Machine-learning estimates, not calculations

## P-3m1 CaMg2Sb2(0001) on Fm-3m HoN(100)
ML-predicted r2SCAN+rVV10 results
work of separation W_sep: 0.88 J m⁻²

## film of rhombohedral NaRhO2(0001) on rhombohedral B6P(0001)
ML-predicted r2SCAN+rVV10 results
work of separation W_sep: 0.93 J m⁻²

## P63/mmc ZrNi3(10-10) on I-42m Ag2ZnSnS4(001)
ML-predicted r2SCAN+rVV10 results
remark: this method failed a lab check: work of separation
work of separation W_sep: 2.2 J m⁻²

## film of fcc Au(111) on tetragonal Ta2Si(112)
ML-predicted r2SCAN+rVV10 results
work of separation W_sep: 3.25 J m⁻²